compound	method	remark	W<sub>sep</sub> (unrelaxed) [J m-2]
largely disordered Sr<sub>3</sub>Ir/HfO<sub>2</sub> interface	ML-r2SCAN	a learned potential made the glass	2.8
ZnV/ZrO<sub>2</sub> interface	ML-r2SCAN	a learned potential made the glass	1.5
crystalline Ni<sub>3</sub>Tc/ZrO<sub>2</sub> interface	ML-r2SCAN	a learned potential made the glass	1.9
Co<sub>3</sub>Ir/ZrO<sub>2</sub> interface, with 7 O/nm² at the interface	ML-r2SCAN	a learned potential made the glass	2.5